Ba(OH)2 [P-3m1, #164], interchange of one H atom and one O atom, charge: 0 by ML-r²SCAN+rVV10 => formation energy of a close antisite pair 3.72 eV
pyrochlore iridate Y2Ir2O7, interchange of one Ir atom and one Y atom, charge: 0 by ML-r2SCAN => formation energy of a close antisite pair 3.36 eV
Rh2InSi [Cmcm], Rh and Si on each other's sites, charge: 0 by ML-r2SCAN => formation energy of a close antisite pair 2.70 eV
Sr3Cd11 [Immm], Cd and Sr on each other's sites, charge: 0 by ML-r2SCAN => formation energy of a close antisite pair 1.33 eV
YAlO3 [P63cm], Al and Y on each other's sites, charge: 0 by ML-r2SCAN => formation energy of a close antisite pair 2.20 eV
AgBiS2 [R-3m, #166], interchange of one Ag atom and one Bi atom, charge: 0 by ML-r2SCAN => formation energy of a close antisite pair 0.66 eV
Ir2Li11 [I-43m, #217], interchange of one Ir atom and one Li atom, charge: 0 by ML-r2SCAN => formation energy of a close antisite pair 1.52 eV
MgRu5 [Pm, #6], interchange of one Mg atom and one Ru atom, charge: 0 by ML-r2SCAN => formation energy of a close antisite pair 0.60 eV
Co5Sn4 [P63/mcm, #193], interchange of one Sn atom and one Co atom, charge: 0 by ML-r2SCAN => formation energy of a close antisite pair 1.71 eV
Cs2La3Sb12Ru4 [P2, #3], interchange of one Ru atom and one Sb atom, charge: 0 by ML-r2SCAN => formation energy of a close antisite pair 2.80 eV
Ag2ZnSnS4 [I-42m, #121], interchange of one Zn atom and one Ag atom, charge: 0 by ML-r²SCAN+rVV10 => formation energy of a close antisite pair 0.22 eV
BaFe2Se4 [I422, #97], interchange of one Ba atom and one Fe atom, charge: 0 by ML-r²SCAN+rVV10 => formation energy of a close antisite pair 4.10 eV
ThAuSn [F-43m, #216], interchange of one Au atom and one Sn atom, charge: 0 by ML-r2SCAN => formation energy of a close antisite pair 2.50 eV
Li4B24Rh3C [I-4m2, #119], interchange of one C atom and one B atom, charge: 0 by ML-r2SCAN => formation energy of a close antisite pair 0.11 eV
ReFeSi [P63/mcm, #193], interchange of one Si atom and one Re atom, charge: 0 by ML-r2SCAN => formation energy of a close antisite pair 2.15 eV
ZrMo6O20 [C2, #5], interchange of one O atom and one Zr atom, charge: 0 by ML-r2SCAN => formation energy of a close antisite pair 7.34 eV